Q: What does ML-r²SCAN+rVV10 give for a-Ta₀.₆Ti₀.₂₁P₀.₁₅Zr₀.₀₄O₂.₃₇₅ (remark: a learned potential made the glass)?
A: The E is 87 GPa.

Task: estimate the ML-r²SCAN+rVV10 result for a-W₀.₁Sb₀.₁₉S₀.₇₁ (remark: a learned potential made the glass).
Answer: E 18.0 GPa

Q: What does ML-r²SCAN+rVV10 give for a-LaSiGeOxNy (La:Si:Ge = 59:26:15, O:N = 50:50) (remark: a learned potential made the glass)?
A: The E is 89 GPa.

Task: estimate the ML-r²SCAN+rVV10 result for amorphous Si66Ge27Y7 oxynitride with 32% N (remark: a learned potential made the glass).
Answer: E 106 GPa

Q: What does ML-r²SCAN+rVV10 give for amorphous Ti44Ta29Nb21Si6 oxide (remark: a learned potential made the glass)?
A: The E is 94 GPa.

Q: What does ML-r²SCAN+rVV10 give for a-ZrSiYHfOxNy (Zr:Si:Y:Hf = 49:24:21:6, O:N = 83:17) (remark: a learned potential made the glass)?
A: The E is 124 GPa.

Q: What does ML-r²SCAN+rVV10 give for a-Mg₀.₄₃Zr₀.₄₁Al₀.₁₆O₁.₄₉ (remark: a learned potential made the glass)?
A: The E is 135 GPa.

Task: estimate the ML-r²SCAN+rVV10 result for a-Sn₀.₇₂Zn₀.₂₂Si₀.₀₆O₁.₇₈ (remark: a learned potential made the glass).
Answer: E 119 GPa

Task: estimate the ML-r²SCAN result for amorphous W₀.₇₃Nb₀.₂Zr₀.₀₇ alloy (remark: a learned potential made the glass; the modulus is about 15% above a fully relaxed glass's).
Answer: E 178 GPa

Task: estimate the ML-r²SCAN+rVV10 result for a-La₀.₄₁Al₀.₃₆Hf₀.₂₃O₁.₆₁₅ (remark: a learned potential made the glass).
Answer: E 104 GPa

Task: estimate the ML-r²SCAN result for amorphous Ni₀.₈₁Ta₀.₀₆Si₀.₀₇B₀.₀₆ alloy (remark: a learned potential made the glass; the modulus is about 15% above a fully relaxed glass's).
Answer: E 131 GPa

Task: estimate the ML-r²SCAN+rVV10 result for a-HfMgZrOxNy (Hf:Mg:Zr = 56:28:16, O:N = 69:31) (remark: a learned potential made the glass).
Answer: E 149 GPa

Q: What does ML-r²SCAN give for amorphous Co68B14Ti18 (remark: a learned potential made the glass; the modulus is about 15% above a fully relaxed glass's)?
A: The E is 165 GPa.

Task: estimate the ML-r²SCAN+rVV10 result for amorphous Mo60B40 oxynitride with 34% N (remark: a learned potential made the glass).
Answer: E 96 GPa

Task: estimate the ML-r²SCAN+rVV10 result for a-Al₀.₆₉W₀.₁₆Zn₀.₁₅O₁.₆₆₅ (remark: a learned potential made the glass).
Answer: E 112 GPa

Task: estimate the ML-r²SCAN+rVV10 result for a-Te₀.₇₄Nb₀.₁₈Bi₀.₀₈O₂.₀₅ (remark: a learned potential made the glass).
Answer: E 49.9 GPa

Task: estimate the ML-r²SCAN+rVV10 result for a-As₀.₃₅P₀.₀₇Se₀.₅₄S₀.₀₄ (remark: a learned potential made the glass).
Answer: E 15.5 GPa

Q: What does ML-r²SCAN+rVV10 give for amorphous La48Y22W18Zr12 oxide (remark: a learned potential made the glass)?
A: The E is 84 GPa.

Q: What does ML-r²SCAN+rVV10 give for a-Nb₀.₃₅Sc₀.₃₄Hf₀.₃₁O₂.₀₀₅ (remark: a learned potential made the glass)?
A: The E is 117 GPa.

Q: What does ML-r²SCAN+rVV10 give for a-Si₀.₆₂La₀.₂₈Hf₀.₁O₁.₈₆ (remark: a learned potential made the glass)?
A: The E is 75 GPa.

Q: What does ML-r²SCAN+rVV10 give for a-SiCaBOxNy (Si:Ca:B = 77:14:9, O:N = 41:59) (remark: a learned potential made the glass)?
A: The E is 143 GPa.

Q: What does ML-r²SCAN+rVV10 give for amorphous Ti73B27 oxide (remark: a learned potential made the glass)?
A: The E is 101 GPa.

Task: estimate the ML-r²SCAN+rVV10 result for a-B-C-H-N (27 at.% C, 15 at.% H and 14 at.% N, balance B, 1.851 g/cc) (remark: a learned potential made the glass).
Answer: E 153 GPa

Task: estimate the ML-r²SCAN+rVV10 result for a-Al₀.₃₃Ti₀.₂₂As₀.₀₉Se₀.₃₆ (remark: a learned potential made the glass).
Answer: E 69 GPa